# Estimates from a network trained on simulations for real and hypothetical materials (not calculations)

With ML-r2SCAN+rVV10 with HSE06 band edges, we obtain for the tetragonal Bi2O2Se(103)/AlGaP2(100) [P-4m2] [zincblende (110)] heterojunction a band offset VBM(Bi2O2Se) − VBM(AlGaP2) of -0.33 eV. With ML-DFT-r2SCAN, we obtain for Ba3Ca3(TeO6)(PO4)2 (P321) an ε(0) of 11.5.